Machine-learning estimates, not calculations

When P-6m2 WC(10-11) on P-3m1 SnSe2(0001) is calculated with estimated r2SCAN+rVV10 (remark: this method failed a lab check: work of separation), the work of separation W_sep is 2.5 J/m2.
When Fd-3m TiW(111) [bcc (111)] on Pnnm InS(101) is calculated with estimated r2SCAN+rVV10 (remark: this method failed a lab check: work of separation), the work of separation W_sep is 3 J/m2.
We ran estimated r2SCAN+rVV10 on Pnma SrRuO3(010) on I4/mmm WSi2(110) and found that its work of separation W_sep is 2.7 J/m2.
When TlBr(110) covered by ThS2(100) is calculated with estimated r2SCAN+rVV10, the work of separation W_sep is 0.5 J/m2.
When Re(10-10) covered by WSi2(001) is calculated with estimated r2SCAN+rVV10, the work of separation W_sep is 5 J/m2.
When Ti5Si3(10-10) covered by TiRe(110) is calculated with estimated r2SCAN+rVV10, the work of separation W_sep is 5.4 J/m2.
We ran estimated r2SCAN+rVV10 on MnIr(112) covered by TiC(100) and found that its work of separation W_sep is 3.1 J/m2.
We ran estimated r2SCAN+rVV10 on RbHoO2(10-11) covered by Si(111) and found that its work of separation W_sep is 1.3 J/m2.